# Values estimated by a neural network for possibly hypothetical materials

ML-r2SCAN with spin–orbit coupling run on Cs2LiVS2O2 (space group I-42m, #121) finished: r2SCAN gap with the coupling = 2.54 eV
ML-r2SCAN with spin–orbit coupling run on GeC32SN4Cl24 (space group C2/c, #15) finished: r2SCAN gap with the coupling = 1.42 eV
ML-r2SCAN with spin–orbit coupling run on Ca2Sr5Ge8O22F2 (space group C2/m) finished: r2SCAN gap with the coupling = 3.95 eV
ML-r2SCAN with spin–orbit coupling run on Ga7AgGe8S24 (space group P-31m, #162) finished: r2SCAN gap with the coupling = 1.31 eV
ML-r2SCAN with spin–orbit coupling run on GeAl4Te6S (space group P-3m1, #164) finished: r2SCAN gap with the coupling = 1.30 eV
ML-r2SCAN with spin–orbit coupling run on RbGa3Ge3F16 (space group P6_3/mmc, #194) finished: r2SCAN gap with the coupling = 4.94 eV
ML-r2SCAN with spin–orbit coupling run on BaCu2SnTe4 (space group C2, #5) finished: r2SCAN gap with the coupling = 0.19 eV
ML-r2SCAN with spin–orbit coupling run on K2SrCdSb2 (space group Pmc2_1, #26) finished: r2SCAN gap with the coupling = 0.58 eV
ML-r2SCAN with spin–orbit coupling run on AgPtRhS4 (space group Imma, #74) finished: r2SCAN gap with the coupling = 0.83 eV
ML-r2SCAN with spin–orbit coupling run on Ca4Pb2MnO9 (space group P321, #150) finished: r2SCAN gap with the coupling = 1.11 eV
ML-r2SCAN with spin–orbit coupling run on Na3CoH6 (space group Pnma) finished: r2SCAN gap with the coupling = 2.55 eV
ML-r2SCAN with spin–orbit coupling run on Na3P6N11 (space group P4132) finished: r2SCAN gap with the coupling = 4.81 eV
ML-r2SCAN with spin–orbit coupling run on C16H19OP (space group P2_1, #4) finished: r2SCAN gap with the coupling = 3.68 eV
ML-r2SCAN with spin–orbit coupling run on K3GaP2 (space group P-1, #2) finished: r2SCAN gap with the coupling = 1.26 eV
ML-r2SCAN with spin–orbit coupling run on Sn2Sb2Mo5S6O17 (space group Cmc21) finished: r2SCAN gap with the coupling = 1.62 eV
ML-r2SCAN with spin–orbit coupling run on C30H22 (space group P-1) finished: r2SCAN gap with the coupling = 2.63 eV
ML-r2SCAN with spin–orbit coupling run on In2MoSCl6F (space group F-43m, #216) finished: r2SCAN gap with the coupling = 2.04 eV
ML-r2SCAN with spin–orbit coupling run on CsMgAs (space group P4/nmm, #129) finished: r2SCAN gap with the coupling = 1.51 eV
ML-r2SCAN with spin–orbit coupling run on CaZr(SO4)3 (space group R3c, #161) finished: r2SCAN gap with the coupling = 4.69 eV
ML-r2SCAN with spin–orbit coupling run on C3H2Ge6S2 (space group P2_12_12_1, #19) finished: r2SCAN gap with the coupling = 1.62 eV
ML-r2SCAN with spin–orbit coupling run on Zr3Sb2(PO4)6 (space group R3, #146) finished: r2SCAN gap with the coupling = 4.20 eV
ML-r2SCAN with spin–orbit coupling run on Rb2PbCeSe4 (space group P2/m, #10) finished: r2SCAN gap with the coupling = 0.37 eV
ML-r2SCAN with spin–orbit coupling run on KBe2AlF8 (space group R-3m, #166) finished: r2SCAN gap with the coupling = 8.28 eV
ML-r2SCAN with spin–orbit coupling run on Na2Zn(NO4)(OH) (space group P21/c) finished: r2SCAN gap with the coupling = 3.38 eV